Estimates, from a fitted model

Columns: ML-estimated forbidden gap [electron volts]; ML-estimated Debye temperature [K]; ML-estimated formation enthalpy [eV/atom]; ML-estimated linear thermal expansion coefficient [10⁻⁶/K]; ML-estimated melting point [K]
Sr2Cu0.05Zn0.95TeO6 3.83, 391, -2.34, 11.6, 1771
AsSe6Cl0.7Br0.3H6 2.24, 173, -0.16, 28.5, 430
InP0.9Sb0.1 1.12, 286, -0.32, 4.8, 1186
As8 Ba1 Cu2 Zn9 0.83, 291, -0.40, 13.9, 1343
Cu1.92Zn0.98Sn0.045Ge0.135Si0.85Se4 1.87, 271, -0.50, 9.9, 1212
Al0.23AgGa0.77O2 2.58, 391, -1.63, 7.6, 1587
Br2 Cl3 Hg3 Mn1 2.94, 121, -0.85, 41.6, 603
Ga3 Ge7 K3 S18 Se2 3.04, 243, -0.79, 13.1, 991